Estimates, from a fitted model

compound | ML-estimated enthalpy of formation [eV per atom]
Co3Hf is -0.31
monoclinic cobaltic chloride (P2_1/c) is -0.9
Ge3Cr2Al18 is -0.10
cubic CuHg (Pm-3m) is 0.00
GaOF is -2.6
lead disulfide is -0.36
Mg3S4 is -1.4
La2(SiO3)3 is -3.5
Sc17Si4 is -0.50
ZnC2NCl3 (C2/c) is -0.41
Cr2Au3Cl15 is -0.65
HoCo2Ge is -0.59
K2CoRe2O9 is -1.8
CuSn4 is -0.04
WSF12 is -2.2
YbInO3 is -2.9
Ba0.99Sr0.01O2H0.24 is -2.2
Te2MgGa is -0.76
V4Cs2O11 is -2.4
Ta2P5 is -0.64
NbRe3As2AgO14 is -1.7
Dy5Sb3 is -1.1
La2Re2O7 is -2.7
CsTlSe is -0.8
Yb3Pd8 is -0.74
Cd2Si6 is 0.09
hexagonal LaMn5 (P6/mmm) is -0.08
NY4BrO4 (Pnma) is -3.4
Zn2.94Mn0.06P2 is -0.36
SiAsS is -0.48
AsBrO is -0.9
cubic Zn3Al2(SiO4)3 (Ia-3d) is -2.9